ML-r²SCAN with HSE06's shift predicts that non-crystalline In0.56B0.41Ag0.03 (remark: a learned potential made the glass; this method failed a lab check) has a predicted Tauc optical gap of 1.2 eV.
ML-HSE gives the Al_Mg defect in MgTa2O6 (space group #63) (remark: further charges may be stable) a (+/0) defect level above the top of the valence band of 4.3 eV.